About these data: all values are estimated by a machine-learned model of the named method and are neither calculated nor measured. Some random noise has been added.

The binding energy (positive if they attract) (between neutral defects) that ML-predicted HSE06 assigns to a complex of zirconium at an interstitial site and platinum at an interstitial site in diamond-cubic germanium (Fd-3m, no. 227) is about 1.1 eV.
Here the relaxed interfacial work of separation for the interface between Ca(111) and ScB$_2$(10$\bar{1}$1) containing an amount of O equivalent to 1.33 ML (remark: not checked against measurements) is given by ML-predicted r²SCAN as 1.43 J m-2.
In the ML-predicted r²SCAN description of the Ru_i defect at the interface between Mn$_5$Ge$_3$ (Mn5Si3 type) and SiGe(110) (remark: an idealized interface), the segregation energy (final minus initial energy as the dopant leaves the semiconductor interior for the best interface site) is about -2.91 eV.
Our ML-predicted r²SCAN estimate of the interfacial work of separation (both surfaces relaxed, impurity retained by the one that binds it more strongly) for W(110) on Pd$_2$Si(10$\bar{1}$1) with C impurities at 1.2e15 cm⁻² between them (remark: not checked against measurements) is 1.67 J m-2.
Using ML-predicted r2SCAN+rVV10, we find that the relaxed work of separation (cost per unit area of detaching the film, with the impurity on the more favourable face) for Ta(110) on Ta$_2$O$_5$(100) with C at a coverage of 0.60 ML trapped beneath the film (remark: this method failed a lab check: a work of adhesion's change between two substrates) is 1.3 J m-2.
Q: What is the ML-predicted r²SCAN best-site segregation energy (interface minus semiconductor interior) for the Sc$_3$Si$_5$/Si(100) interface with the Ru interstitial (remark: an idealized interface)? A: -2.0 eV.
In this work, the work of separation (relaxed separated slabs minus the joined interface, per unit area, with the impurity on its preferred side) for La(111) bonded to B-terminated Ta$_2$B(001) with 5.2 O atoms per square nanometre in between (remark: not checked against measurements) at the ML-predicted r²SCAN level is 1.7 J m-2.
Applied to the W-Ca pair (W(i)–Ca(Si)) in Si (silicon), ML-predicted HSE06 gives the binding energy (positive if they attract) (between neutral defects) as 2.49 eV.
For substitutional Se on the Si site at the interface of ScRh$_3$ (relaxed from COD 2310176) on Si(100) (remark: an idealized interface), ML-predicted r²SCAN gives the bulk-to-interface segregation energy as -1.88 eV.
The predicted relaxed separation energy per unit area for the Ru(0001)/Sr-terminated SrSnO$_3$(010) interface after the addition of F at a dose of 1.1e15 cm^-2 (remark: this method failed a lab check: a work of adhesion's change between two substrates), using ML-predicted r2SCAN+rVV10, is 1.0 J m-2.
